Estimates for ideal, clean interfaces

At the ML-predicted r2SCAN+rVV10 level, cubic TiW(100) [bcc (100)]/cubic ZrCoBi(110) (remark: this method failed a lab check: work of separation) shows a work of separation (WoS) of 3 J m⁻².

At the ML-predicted r2SCAN+rVV10 level, Pm-3m CoGa(110) on P2/c ZnWO4(010) (remark: this method failed a lab check: work of separation) shows a work of separation (WoS) of 0.79 J m⁻².

At the ML-predicted r2SCAN+rVV10 level, orthorhombic Y₄C₅(100)/cubic NdHg(110) shows a work of separation (WoS) of 1.58 J m⁻².

At the ML-predicted r2SCAN+rVV10 level, cubic MgPd(110)/cubic GeTe(110) (remark: this method failed a lab check: work of separation) shows a work of separation (WoS) of 1.26 J m⁻².

At the ML-predicted r2SCAN+rVV10 level, monoclinic Gd₃BiO₃(201̄)/rhombohedral RbErO₂(0001) shows a work of separation (WoS) of 0.54 J m⁻².

According to ML-predicted r2SCAN+rVV10, Fm-3m HfO2(110) on Pnma Sr3GeO(100) has a work of separation (WoS) of 1.22 J m⁻².

At the ML-predicted r2SCAN+rVV10 level, hexagonal V₂AlC(0001)/hexagonal Nd(0001) shows a work of separation (WoS) of 3.24 J m⁻².

At the ML-predicted r2SCAN+rVV10 level, tetragonal Gd₂BiO₂(001)/hexagonal FeSn(0001) shows a work of separation (WoS) of 2.78 J m⁻².

At the ML-predicted r2SCAN+rVV10 level, rhombohedral B(011̄2)/tetragonal PtS(001) shows a work of separation (WoS) of 3.21 J m⁻².

According to ML-predicted r2SCAN+rVV10, hexagonal Ru(0001)/cubic Au(110) has a work of separation (WoS) of 3.17 J m⁻².

According to ML-predicted r2SCAN+rVV10, cubic ZnS(111)A/cubic GaP(111)B has a work of separation (WoS) of 2.24 J m⁻².

At the ML-predicted r2SCAN+rVV10 level, I-42m Cu2CdGeTe4(001) on I4/mmm Ca4As2O(001) shows a work of separation (WoS) of 0.8 J m⁻².